Predictions of a model fitted to DFT for materials that may not exist (not simulated directly):

We ran ML-r2SCAN+U on a neutral barium vacancy (V_Ba) in Ba3Sr2O8 (#166) (in the barium-rich limit) and found that its formation energy is 6.93 eV. When the junction between PbZrO3 and LaScO3 on SrSnO3(001) is calculated with an ML model of a dielectric-dependent hybrid + SOC (remark: this method failed a lab check), the valence band discontinuity ΔEv (positive if higher in PbZrO3) is 0.88 eV. We ran ML-HSE06 on ZrNiP (I41md) and found that its predicted Eg is 0.00 eV. When a (10-10)-oriented Ta7PS13 surface (#173) is calculated with ML-r²SCAN, the work function is 5.33 eV. When CoAsO4·H2O (#15) is calculated with ML-r2SCAN+U, the hole mass is 4.5 m0. We ran ML-r2SCAN with hybrid band edges on amorphous Nb0.5Zr0.5O1.37N0.59 on an AlGaAs2 substrate (remark: a learned potential made the glass; this method failed a lab check) and found that its conduction band offset (Nb0.5Zr0.5O1.37N0.59 relative to AlGaAs2) is -0.31 eV. When a neutral tellurium vacancy (V_Te) in AgSnTe (#62) (in the tellurium-rich limit) is calculated with ML-r2SCAN+rVV10, the formation energy is 1.55 eV. When monolayer PdSe2 on Ta2Se is calculated with ML-r2SCAN+rVV10 with HSE06 band edges (remark: this method failed a lab check), the n-type barrier height is 0.60 eV. We ran ML-r2SCAN+D3 on amorphous Se-As-Ge-Ga (24 at.% As, 16 at.% Ge and 5 at.% Ga, balance Se) (remark: a learned potential made the glass) and found that its E_form is -0.14 eV atom⁻¹. We ran ML-r2SCAN+rVV10 on a neutral bismuth vacancy (V_Bi) in Bi3SbTe6 (#160) (in the bismuth-rich limit) and found that its formation energy is 1.75 eV. We ran ML-r²SCAN on Sc4Rh2Pt (R32) and found that its plasma energy is 3.05 eV. We ran ML-r²SCAN on Lu7Pd6 (Pmm2) (remark: without LO-TO splitting) and found that its ω_max(Γ) is 175 cm⁻¹. We ran ML-r²SCAN on a (113)-oriented La2Pd5P2 surface (#123) and found that its work function is 3.61 eV. We ran ML-r2SCAN with HSE06 band edges on Mo2B/InAlP2(001) (remark: this method failed a lab check) and found that its n-type barrier height is 1.04 eV. When amorphous AlSiON (34.6 at.% Al, 6.1 at.% Si, 49.8 at.% O and 9.5 at.% N) is calculated with ML-r²SCAN (remark: a learned potential made the glass), the static k value is 8.4. When a Re(0001)/LaOCl(001) (matlockite structure) stack is calculated with ML-r2SCAN+rVV10 (remark: this method failed a lab check), the work of separation (WoS) is 0.59 J/m^2. We ran ML-r2SCAN+rVV10 on a (10-13)-oriented Cs2Cu surface (#194) and found that its surface energy is 0.10 J/m^2. When the (112) surface of Nb3InC (Cmcm) is calculated with ML-r²SCAN, the work function is 4.17 eV. We ran ML-r²SCAN on an amorphous SiO2/HfO2 gate stack with 75% Nb–25% Yb oxide dipole layer (remark: a learned potential made the glass; this method failed a lab check; the HfO2 is largely crystalline) and found that its ΔVT is -0.125 V. We ran ML-r2SCAN+rVV10 on amorphous niobium strontium oxide (Sr/(Nb+Sr) = 0.38) (remark: a learned potential made the glass) and found that its modulus of elasticity in tension is 60 GPa. When a (10-1)-oriented Mg8In8Te8AsP7 surface (#2) is calculated with ML-RPBE, the O adsorption energy (RPBE) is 0.21 eV. When NdSAl (Pnma) is calculated with ML-r²SCAN, the electron-phonon resistivity at 300 K is 59 uOhm cm. When a (110)-oriented LiCoAgMg surface (#216) is calculated with ML-BEEF-vdW, on RPBE's structures, the O adsorption energy (BEEF-vdW) is -1.44 eV. When amorphous Al oxynitride with 8% N is calculated with ML-r2SCAN with HSE06's shift (remark: a learned potential made the glass; this method failed a lab check), the predicted optical gap E_opt from Tauc extrapolation is 5.14 eV. We ran ML-HSE06 + SOC on AlAs0.875P0.125/Si on GaAs(110) (remark: this method failed a lab check) and found that its conduction band discontinuity ΔEc (positive if higher in Si) is -0.39 eV. When a copper vacancy (V_Cu) in CuZn3InS5 (#20) (growth conditions most conducive to defect formation) is calculated with ML-r2SCAN with HSE06 band edges (remark: further charges may be stable), the defect formation energy with EF halfway between the VBM and CBM is 0.07 eV. When amorphous SiAlON (21.5 at.% Si, 17.6 at.% Al, 44.5 at.% O and 16.5 at.% N) is calculated with ML-r²SCAN (remark: a learned potential made the glass), the predicted Eg (with band tails) is 3.64 eV. We ran ML-r2SCAN+rVV10 with HSE06 band edges on tetragonal Hf2Ge(211) on top of scheelite CaWO4(001) (remark: this method failed a lab check) and found that its n-type barrier height is 0.84 eV. We ran ML-r2SCAN and r2SCAN+rVV10 on C3F8ON2 (#2) and found that its static relative permittivity is 3.62. We ran ML-r²SCAN on I in Ni at 550 K and found that its free energy of grain boundary segregation is -1.33 eV. We ran ML-r2SCAN+U on Rb2KVOF5 (I4mm) and found that its average electron effective mass is 16.2 m0. When Mn6BC3 (#11) is calculated with ML-r²SCAN, the predicted Eg is 0.00 eV.